crystal  symmetry  case  theory  *CH₃ adsorption energy ΔE from RPBE [eV]
orthorhombic Hf₃Fe₂Si₃  Cmcm  (010) face  ML-RPBE  0.4